Surrogate-model predictions

ferroelectric orthorhombic hafnium dioxide, pair made of a phosphorus-on-hafnium substitution and a molybdenum-on-hafnium substitution by estimated HSE06 hybrid DFT -> pairing energy (energy released on pairing) for (Mo_Hf-P_Hf)^5- formed from Mo_Hf^2- + P_Hf^3- -0.05 eV
4H-silicon carbide [P63mc], pair made of a carbon interstitial and a niobium-on-silicon substitution by ML-predicted HSE06 hybrid DFT -> pairing energy (energy released on pairing) for neutral defects 1.85 eV
α-aluminium oxide [R-3c], pair made of a lithium-on-aluminum substitution and a germanium-on-aluminum substitution by ML-predicted HSE06 hybrid DFT -> pairing energy (energy released on pairing) for neutral defects 5.53 eV
diamond cubic silicon, pair made of manganese at an interstitial site and substitutional zinc by estimated HSE06 hybrid DFT -> pairing energy (energy released on pairing) for (Zn_Si-Mn_i)^- formed from Zn_Si^2- + Mn_i^+ 1.5 eV